Estimated by a model fitted to DFT

Task: estimate the ML-predicted HSE06 result for the nearest-neighbour pair of the Bi-on-C substitution and a vacancy left by a missing Si atom in 3C-SiC.
Answer: binding energy, neutral complex from neutral partners 5.3 eV